{"compound": "O4 Sc1 Ta1", "space_group": "Pbcn", "method": "ML-DFT-r2SCAN", "effective mass of holes [m0]": 2.9}
{"compound": "Ca1 Sb2 Ti1 (10-14) surface", "space_group": "R-3m", "method": "an ML model of the study of adsorption in HSE06 (starting from r2SCAN's structures)", "HSE06 adsorption energy of H [eV]": 0.4}
{"compound": "amorphous SiO2/HfO2 stack with a layer of tungsten oxide at a cation areal density of 10.9×10¹⁴ cm⁻²", "method": "ML-DFT-r2SCAN", "remark": "a learned potential made the glass; this method failed a lab check; the HfO2 is largely crystalline", "ΔVth [V]": -0.22}
{"compound": "C1 Ca2 Mo2 N3", "space_group": "P6_3/mmc", "method": "ML-DFT-r2SCAN", "bulk modulus K [GPa]": 211}
{"compound": "Be1 Hg1 Se2 (11-20) surface", "space_group": "P3m1", "system": "from the bulk band edges", "method": "ML-DFT-HSE06", "ionisation energy [eV]": 5.7}
{"compound": "CaMg2Al2", "space_group": "F222", "method": "ML-DFT-r2SCAN", "predicted bandgap energy [eV]": 0.0}
{"compound": "RbYS2", "space_group": "R-3m", "system": "Zr on Y's site", "method": "ML-DD-RSH-CAM", "remark": "further charges may be stable", "ε(0/-) − Ev [eV]": 4.0}
{"compound": "Al2 Te6 Zn3", "space_group": "R3", "method": "ML-HSEsol", "electronic dielectric constant": 7.2}
{"compound": "Cu1 O9 P2 V2", "space_group": "Pnma", "system": "at 300 K", "method": "ML-r2SCAN+U", "lattice thermal conductivity without isotope scattering [W/(m K)]": 2.6}
{"compound": "Ga1 Ge3 Pt4", "space_group": "Pm", "method": "ML-DFT-r2SCAN", "predicted bandgap energy [eV]": 0.0}
{"compound": "a-Al2O3 covered by crystalline Zr3Ag", "method": "ML-DFT-r2SCAN", "remark": "a learned potential made the glass; this method failed a lab check", "effective workfunction Φ_eff [eV]": 3.7}
{"compound": "gallium phosphide (110)/manganese(II) fluoride (100) heterostructure", "method": "ML-r2SCAN+rVV10 with HSE06 band edges", "valence band lineup (GaP measured from MnF2) [eV]": 1.7}
{"compound": "WC on H-terminated diamond(001)", "method": "ML-r2SCAN with HSE06 band edges", "remark": "this method failed a lab check", "n-SBH [eV]": 4.9}
{"compound": "Rb2HfP2", "space_group": "P-3m1", "method": "ML-DFT (LDA)", "predicted bandgap energy [eV]": 0.0}
{"compound": "Co", "space_group": "P6_3/mmc", "system": "Sn as a dilute alloying solute", "method": "ML-DFT-r2SCAN", "solution energy relative to the elemental solute [eV]": 0.7}
{"compound": "La4 Rh3", "space_group": "I-43d", "method": "ML-r2SCAN+rVV10", "ΔEf [eV per atom]": -0.7}